InSb in P4/nmm, (100) surface by ML-r²SCAN+rVV10 -> work function 4.43 eV